Surrogate-model predictions

tetragonal Ta<sub>5</sub>Si<sub>3</sub>(110)/rhombohedral Al<sub>2</sub>O<sub>3</sub>(01-12) / ML-r2SCAN+rVV10 (remark: this method failed a lab check: work of separation) / work of separation 2.4 J/m²
hexagonal WN(0001)/tetragonal CuAl<sub>2</sub>(211) / ML-r2SCAN+rVV10 / work of separation 4.9 J/m²